# Surrogate-model predictions

With ML-r²SCAN, we obtain for rhombohedral Hf2Ta4W7 (R-3m) a room-temperature resistivity of 16 μΩ cm.

Calculations on monoclinic Hf2TiC2 (C2/m) with ML-r²SCAN yield a room-temperature resistivity of 22 μΩ cm.

Calculations on Nb4Sn3 (I-43d) with ML-PBEsol yield a room-temperature resistivity of 115 μΩ cm.

Calculations on CaTi4Cd2 (P4/mmm) with ML-PBEsol + SOC yield a room-temperature resistivity of 75 μΩ cm.